{"formula": "Fe2Zn6CaC9", "sg": "Fmm2", "xc": "ML-r2SCAN", "⟨ωph⟩ [cm^-1]": 420}
{"formula": "CaZnTi2O6", "sg": "C2/c", "xc": "ML-r2SCAN", "⟨ωph⟩ [cm^-1]": 366}
{"formula": "ordered ZrSb0.5As0.5", "sg": "R3m", "xc": "ML-r2SCAN", "⟨ωph⟩ [cm^-1]": 164}
{"formula": "CdSe2O5", "sg": "Pbcn", "xc": "ML-r2SCAN", "⟨ωph⟩ [cm^-1]": 334}